Task: estimate the ML-r2SCAN+rVV10 result for C12H11NiIN3S2 (space group P-1).
Answer: conduction-band effective mass 13.5 m₀

Task: estimate the ML-r2SCAN meta-GGA result for Sr3BiAlO6 (space group Imm2).
Answer: conduction-band effective mass 0.89 m₀

Q: What does ML-r2SCAN+rVV10 give for C14H10FP (space group F-43m)?
A: The conduction-band effective mass is 3.2 m₀.

Task: estimate the ML-r2SCAN meta-GGA result for Ba3Al7NiClO18 (space group P1).
Answer: conduction-band effective mass 19.5 m₀

Task: estimate the ML-r2SCAN+rVV10 result for CsSc3Ag2Te3S3 (space group P-1).
Answer: conduction-band effective mass 0.92 m₀

Q: What does ML-r2SCAN+U, without spin-orbit coupling, over all directions give for Zn6Mn23FeO30 (space group C2/c)?
A: The conduction-band effective mass is 0.33 m₀.

Q: What does ML-r2SCAN+rVV10 give for B6H15BrLa2O4 (space group I4/mmm)?
A: The conduction-band effective mass is 5.1 m₀.

Task: estimate the ML-r2SCAN+rVV10 result for PdIn2SiSe6 (space group C2221).
Answer: conduction-band effective mass 1.24 m₀

Q: What does ML-r2SCAN+U give for InTiO3 (space group P-31m)?
A: The conduction-band effective mass is 1.21 m₀.

Task: estimate the ML-r2SCAN+rVV10 result for C14Cl17FN2O2S (space group P21).
Answer: conduction-band effective mass 7.3 m₀

Q: What does ML-r2SCAN+rVV10 give for Ag2CdSBr2 (space group Cmc21)?
A: The conduction-band effective mass is 0.247 m₀.

Q: What does ML-r2SCAN meta-GGA give for Ca2EuAsO6 (space group Pc)?
A: The conduction-band effective mass is 25.6 m₀.

Task: estimate the ML-r2SCAN, without spin-orbit coupling, over all directions result for Ca3In2O6 (space group P-1).
Answer: conduction-band effective mass 0.39 m₀

Task: estimate the ML-r2SCAN+rVV10 result for Eu3Al7SbSe15 (space group Pmn21).
Answer: conduction-band effective mass 1.33 m₀

Task: estimate the ML-r2SCAN+rVV10 result for Rb2AgSn2Te4Au (space group Ama2).
Answer: conduction-band effective mass 0.36 m₀

Q: What does ML-HSE06 with spin-orbit coupling where it matters, over all directions give for Al2Sn2O7 (space group C2/c) (carriers: electrons)?
A: The conduction-band effective mass is 0.38 m₀.